# Approximate values from a learned model (not simulated directly)

With ML-r²SCAN+rVV10 with HSE06 band edges, we obtain for a CaF2(110) (Fm-3m)/SrHfO3(001) (Pnma) junction a band offset VBM(film) − VBM(substrate) of -3.2 eV.

Calculations on a RbErO2(10-11) (R-3m)/Ag4SiO4(101) (P42/n) junction with ML-r²SCAN+rVV10 with HSE06 band edges (remark: 4f levels left out) yield a band offset VBM(film) − VBM(substrate) of -0.7 eV.

With ML-r²SCAN+rVV10 with HSE06 band edges, we obtain for a Bi2O2S(021) (Pnnm)/CdS(10-10) (P63mc) junction a band offset VBM(film) − VBM(substrate) of 0.3 eV.

Calculations on a NaF(100) (Fm-3m)/CuGaS2(110) (I-42d) junction with ML-r²SCAN+rVV10 with HSE06 band edges yield a band offset VBM(film) − VBM(substrate) of -4.2 eV.

With ML-r²SCAN+rVV10 with HSE06 band edges, we obtain for a CdSe(110) (F-43m)/CdGeAs2(110) (I-42d) junction a band offset VBM(film) − VBM(substrate) of -0.9 eV.

Calculations on a XeF3(010) (P21/c)/Mg2SiO4(101) (Pnma) junction with ML-r²SCAN+rVV10 with HSE06 band edges yield a band offset VBM(film) − VBM(substrate) of -1.2 eV.

Calculations on a Sb2S3(101) (Pnma)/MoTe2(0001) (P63/mmc) junction with ML-r²SCAN+rVV10 with HSE06 band edges yield a band offset VBM(film) − VBM(substrate) of -0.9 eV.

Calculations on a CdCN2(11-20) (R-3m)/Ca2Ta2O7(110) (Fd-3m) junction, coincidence cell 2 with ML-r²SCAN+rVV10 with HSE06 band edges yield a band offset VBM(film) − VBM(substrate) of 0.5 eV.

Calculations on P-31m PbSb2O6(10-11) on P21 HfZrO4(001) [ferroelectric hafnia (100)] with ML-r²SCAN+rVV10 with HSE06 band edges yield a band offset VBM(film) − VBM(substrate) of 1.0 eV.

With ML-r²SCAN+rVV10 with HSE06 band edges, we obtain for a Te(10-10) (P3121)/SnO2(110) (P42/mnm) junction a band offset VBM(film) − VBM(substrate) of 3.2 eV.

With ML-r²SCAN+rVV10 with HSE06 band edges, we obtain for a La2O2Te(102) (I4/mmm)/GaAs(100) (F-43m) junction a band offset VBM(film) − VBM(substrate) of -0.7 eV.

Calculations on a BaO(100) (Fm-3m)/ZrO2(100) (Pca21) junction with ML-r²SCAN+rVV10 with HSE06 band edges yield a band offset VBM(film) − VBM(substrate) of 1.5 eV.